Estimates, from a fitted model

For each compound: ML-estimated fundamental band gap [eV]; ML-estimated formation enthalpy [eV atom⁻¹]; ML-estimated linear thermal expansion coefficient [10⁻⁶/K]
LiCl0.25I0.75 [Fm-3m]: 6.22 -1.57 55.8
CoTa1.5Nb0.5O5.85N0.1: 2.70 -2.62 6.4
Ca2NbTeH6Cl5 [Cmc21]: 2.28 -1.23 22.4
Y0.05Gd0.95CrO3: 3.24 -3.17 8.8
MgH6C6Se2O2: 2.75 -0.34 22.9
K6NaLi3Se17Ge6: 2.22 -0.90 25.0
Ga1.8In0.2HgSe4: 1.89 -0.61 9.2
SnF5CI2.5Br0.5N2: 2.69 -1.03 27.6
Rb2NaPS3.25Se0.75: 3.07 -1.15 32.4
P2S3O12: 6.82 -1.65 24.7
Tl2Sn0.94Ge0.06As2S6: 1.71 -0.35 18.9
K2ZnSn1.6Ge0.4Se6: 1.96 -0.82 19.5
CaFeTe3O8: 2.76 -1.62 14.0
Ba2SbPSe5: 1.71 -1.18 16.3
K8Ce2Br18O53: 3.23 -0.58 39.0
Zn2TeWO7: 4.13 -1.77 11.2
Fe0.94Pb0.06I2: 4.25 -0.40 21.8
TiLu4S8: 0.99 -2.05 11.7
Li3.95Na0.05WO5: 4.11 -2.37 20.7
BaGd2Te3.92S0.08: 1.39 -1.76 13.7
FeAs4: 0.16 -0.18 11.2
CaB5.9Sc0.1: 1.16 -0.43 5.0
Be4Ag6C6O19: 3.59 -1.52 17.3
YGaTe0.9Mo0.1O6: 3.55 -2.36 6.2